These calculated values have been blurred a little, so none is exact.

In the approximate r2SCAN+rVV10 with HSE06 band edges description of monolayer ZrSe$_2$ stacked on monolayer HfNBr (remark: this method failed a lab check: barrier for holes), the VBO (HfNBr relative to ZrSe$_2$) is about -1.11 eV.
When Si on Hf's site next to Ta on Hf's site in HfZrO4 (Pc, an ordered alloy) is treated with approximate HSE06, the binding energy (neutral pair from neutral constituents, > 0 is attractive) is about 0.15 eV.
The entry for gallium substituting for aluminum next to zinc substituting for aluminum in sapphire (Al$_2$O$_3$) records the approximate HSE06 binding energy (neutral pair from neutral constituents, > 0 is attractive) as -0.34 eV.
The short answer is that the approximate r2SCAN (VASP, relaxed, k points: 4) ΔΦ$_{Bn}$ for an amorphous Ti$_{0.50}$(Si,Ge)0.50 contact on Si$_{0.5}$Ge$_{0.5}$ (sample 9) with the Ge atom at site 4 of layer 1 (coordinated to 3 Ti, 2 Ge and 1 Si) replaced by Al is 0.1 eV.
For the solute-vacancy binding energy (positive = attractive) for rhodium-vacancy-assisted migration of rhodium-site tin in fcc Rh, the approximate r²SCAN value is 0.28 eV.
Next is sulfur substituting for phosphorus next to tellurium substituting for phosphorus in cubic GaP, where approximate r²SCAN puts the lowest obtained energy ΔE$_{min}$ at 5.45 Å defect spacing and charge +2, measured from the closest-pair configuration at about -0.1 eV.
For an arsenic-on-gallium antisite next to oxygen substituting for arsenic in zincblende GaAs, the binding energy (neutral pair from neutral constituents, > 0 is attractive) at the approximate HSE06 level of theory is 1.41 eV.
The approximate HSE06 data give the energy of the impurity replacing Si in the third atomic layer of Si$_{0.75}$Ge$_{0.25}$ with respect to the main interface site for the Si-on-Si$_{0.75}$Ge$_{0.25}$(001) heterojunction with Tl incorporated on an interfacial Ge or Si lattice site (1.66×10¹⁴ per cm²) (remark: the alloy is an ordered stand-in) as 0.07 eV.
With approximate r2SCAN+rVV10 with HSE06 band edges, the VBO (AlSb relative to ZnGeP$_2$) for an AlSb (110)/ZnGeP$_2$ (110) junction is 0.19 eV.
The E$_m$ in the (0 0 1) plane (upper bound) for K migration by the interstitial mechanism in InGaAs2 (P-4m2, ordered zinc-blende, charge +1), according to approximate r²SCAN, is 0.34 eV.
The metastable trap depth E$_c$ − E$_t$ (5-/4-) obtained with approximate HSE06 for fluorine substituting for oxygen next to a silicon-on-hafnium antisite in hafnon (HfSiO$_4$) (remark: F_O–Si_Hf(-5) can rearrange into a lower defect; some electrons of F_O–Si_Hf(-5) may be the host's own; F_O–Si_Hf(-5) may not be converged) is 0.37 eV.
Going by approximate HSE06, the trap level E$_t$ − E$_v$ (+/2+) for Si on C's site next to vanadium (V, which isn't a vacancy) on Si's site in 4H-SiC (P63mc) should be 1.31 eV.
